Estimates from a network trained on simulations for possibly hypothetical materials (not first-principles results):

With ML-r²SCAN+rVV10 with HSE06 band edges, we obtain for tetragonal Mo3B2(100)/cubic CaTe(100) (remark: this method failed a lab check) an electron barrier height of 0.53 eV.
Calculations on cubic Fe4N(110)/orthorhombic Ag3PSe4(110) with ML-r²SCAN+rVV10 with HSE06 band edges (remark: this method failed a lab check) yield an electron barrier height of 0.70 eV.
With ML-r²SCAN+rVV10 with HSE06 band edges, we obtain for monoclinic NbAs2(20-1)/cubic CdF2(110) (remark: this method failed a lab check) an electron barrier height of 0.65 eV.
Calculations on cubic TmIn3(111)/cubic CsAu(110) with ML-r²SCAN+rVV10 with HSE06 band edges (remark: this method failed a lab check; 4f levels left out) yield an electron barrier height of -0.10 eV.
Calculations on cubic LiGa(100)/rhombohedral KBrO3(11-20) with ML-r²SCAN+rVV10 with HSE06 band edges (remark: this method failed a lab check) yield an electron barrier height of 1.17 eV.
Calculations on cubic Nb(110)/monoclinic As2Se3(010) with ML-r²SCAN+rVV10 with HSE06 band edges (remark: this method failed a lab check) yield an electron barrier height of 1.26 eV.
Calculations on I41/amd Mo2N(001) on I4/mmm Bi2O2Te(101) with ML-r²SCAN+rVV10 with HSE06 band edges (remark: this method failed a lab check) yield an electron barrier height of -0.59 eV.
With ML-r²SCAN+rVV10 with HSE06 band edges, we obtain for orthorhombic ScGe2(021)/orthorhombic SrHfO3(001), fit 3 (remark: this method failed a lab check) an electron barrier height of 1.74 eV.
Calculations on tetragonal TaAs(001)/tetragonal Ba3In2O6(001) with ML-r²SCAN+rVV10 with HSE06 band edges (remark: this method failed a lab check) yield an electron barrier height of -0.43 eV.
With ML-r²SCAN+rVV10 with HSE06 band edges, we obtain for Pm-3m ScPt3(110) on Ia-3 Sc2O3(110), fit 2 (remark: this method failed a lab check) an electron barrier height of 2.04 eV.
Calculations on cubic LaTe(100)/cubic BP(110) with ML-r²SCAN+rVV10 with HSE06 band edges (remark: this method failed a lab check) yield an electron barrier height of 1.23 eV.
With ML-r²SCAN+rVV10 with HSE06 band edges, we obtain for orthorhombic WP2(010)/tetragonal SnO2(110) (remark: this method failed a lab check) an electron barrier height of -0.29 eV.
With ML-r²SCAN+rVV10 with HSE06 band edges, we obtain for orthorhombic Fe3C(110)/monoclinic ZrO2(110) (remark: this method failed a lab check) an electron barrier height of 1.59 eV.
Calculations on cubic HfN(100)/cubic ZrO2(110) with ML-r²SCAN+rVV10 with HSE06 band edges (remark: this method failed a lab check) yield an electron barrier height of 0.57 eV.
Calculations on Cmcm YSi(001) on Fm-3m PbS(100) with ML-r²SCAN+rVV10 with HSE06 band edges (remark: this method failed a lab check) yield an electron barrier height of -0.30 eV.
With ML-r²SCAN+rVV10 with HSE06 band edges, we obtain for orthorhombic NiSi(011)/rhombohedral In6WO12(0001) (remark: this method failed a lab check) an electron barrier height of -0.10 eV.
With ML-r²SCAN+rVV10 with HSE06 band edges, we obtain for Cmcm NbB(010) on R-3 CaPdF6(01-12) (remark: this method failed a lab check) an electron barrier height of 0.89 eV.
Calculations on tetragonal Sn(100)/rhombohedral Ga2O3(0001) with ML-r²SCAN+rVV10 with HSE06 band edges (remark: this method failed a lab check) yield an electron barrier height of 1.22 eV.
Calculations on cubic ScAs(100)/tetragonal BaSrTi2O6(100) [perovskite (110)] with ML-r²SCAN+rVV10 with HSE06 band edges (remark: this method failed a lab check) yield an electron barrier height of 0.11 eV.
Calculations on P4/mmm CuAu(110) on P63mc AlN(10-10) with ML-r²SCAN+rVV10 with HSE06 band edges (remark: this method failed a lab check) yield an electron barrier height of 3.24 eV.
With ML-r²SCAN+rVV10 with HSE06 band edges, we obtain for Pm-3m ZrRu(110) on P-3c1 Mg4Ta2O9(0001) (remark: this method failed a lab check) an electron barrier height of 1.36 eV.
With ML-r²SCAN+rVV10 with HSE06 band edges, we obtain for P-3m1 PtSe2(0001) on I-42m Cu2CdSnS4(001) (remark: this method failed a lab check) an electron barrier height of 0.46 eV.
With ML-r²SCAN+rVV10 with HSE06 band edges, we obtain for hexagonal HfB2(11-20)/trigonal CaSb2O6(10-12) (remark: this method failed a lab check) an electron barrier height of 0.47 eV.
With ML-r²SCAN+rVV10 with HSE06 band edges, we obtain for cubic Au(100)/rhombohedral NaYS2(0001) (remark: this method failed a lab check) an electron barrier height of 2.59 eV.